Estimates for ideal, clean interfaces

{"compound": "W₂C(101) on top of PbS(110)", "method": "estimated r2SCAN+rVV10", "remark": "this method failed a lab check: work of separation", "interfacial work of separation [J m-2]": 2.1}
{"compound": "P42/nmc HfO2(100) on Fm-3m Cs2PtCl6(110)", "method": "estimated r2SCAN+rVV10", "interfacial work of separation [J m-2]": 0.4}
{"compound": "rhombohedral GeTe(112̄0) on top of SrMg₂N₂(101̄1)", "method": "estimated r2SCAN+rVV10", "interfacial work of separation [J m-2]": 0.6}
{"compound": "SrHg(100) on top of VTc(110)", "method": "estimated r2SCAN+rVV10", "interfacial work of separation [J m-2]": 2.4}
{"compound": "P63/mmc Co(0001) on Fd-3m TiW(111) [bcc (111)]", "method": "estimated r2SCAN+rVV10", "interfacial work of separation [J m-2]": 4.1}
{"compound": "Ti₃AlN(100) on top of Fe₃Si(110)", "method": "estimated r2SCAN+rVV10", "interfacial work of separation [J m-2]": 3.7}
{"compound": "Ag₂F(011̄1) on top of NiGe(001)", "method": "estimated r2SCAN+rVV10", "interfacial work of separation [J m-2]": 1.6}
{"compound": "TiAl₃(001) on top of ZrH₂(112)", "method": "estimated r2SCAN+rVV10", "interfacial work of separation [J m-2]": 2.5}
{"compound": "LaNi₂(111) on top of PrN(100)", "method": "estimated r2SCAN+rVV10", "remark": "this method failed a lab check: work of separation", "interfacial work of separation [J m-2]": 1.6}
{"compound": "CaTiO₃(001) (orthorhombic perovskite type) covered by Rh(111)", "method": "estimated r2SCAN+rVV10", "remark": "this method failed a lab check: a work of adhesion's change between two substrates", "interfacial work of separation [J m-2]": 1.3}
{"compound": "Ti₅Al₂C₃(0001) on top of TbHg(100)", "method": "estimated r2SCAN+rVV10", "interfacial work of separation [J m-2]": 3.2}
{"compound": "ZrCoBi(100) on top of CdSnAs₂(100)", "method": "estimated r2SCAN+rVV10", "interfacial work of separation [J m-2]": 1.5}
{"compound": "Al(111) on HfN(001) (rock salt structure)", "method": "estimated r2SCAN+rVV10", "remark": "this method has passed no lab check, and failed one on pairs that react", "interfacial work of separation [J m-2]": 2.1}
{"compound": "TiRu(110) on top of Na₃OCl(100)", "method": "estimated r2SCAN+rVV10", "remark": "this method failed a lab check: work of separation", "interfacial work of separation [J m-2]": 2}
{"compound": "Be(0001) on top of MoSi₂(001)", "method": "estimated r2SCAN+rVV10", "interfacial work of separation [J m-2]": 2.4}
{"compound": "monoclinic MoO₂(100) on top of SeO₂(100)", "method": "estimated r2SCAN+rVV10", "remark": "this method failed a lab check: work of separation", "interfacial work of separation [J m-2]": 1.1}